Surrogate-model predictions:

crystal; symmetry; system; theory; remark; result
Co2Zr6N; R3m; -; ML-DFT-r2SCAN; -; B_0 128 GPa
Sc3Ge2SbTe8; C2/m; -; ML-DFT-r2SCAN; -; estimated band gap 0.9 eV
a-Ta71Ti29; -; -; ML-DFT-r2SCAN; "a learned potential made the glass; the modulus is about 15% above a fully relaxed glass's"; E 117 GPa
ZrCoF6; Immm; -; ML-PBEsol+U; without LO-TO splitting; highest phonon wavenumber at q = 0 (without LO–TO splitting) 638 cm⁻¹
junction between PbTiO3 and La0.5Y0.5Al0.5Sc0.5O3 on a (001) LaGaO3 substrate; -; -; an ML model of a dielectric-dependent hybrid+SOC; this method failed a lab check; valence band lineup (PbTiO3 measured from La0.5Y0.5Al0.5Sc0.5O3) 1.3 eV
YIn3O3; I4132; (310) surface; ML-DFT-r2SCAN; -; E_vac − E_F 3.7 eV
Mg5BaTe6; C2/m; K_Ba, in the growth that favours it most; ML-r²SCAN+rVV10 with HSE06 band edges; further charges may be stable; defect formation enthalpy with the Fermi energy at midgap -0.5 eV
NbSc3O6; Ia-3; -; ML-r²SCAN+rVV10; -; B_0 193 GPa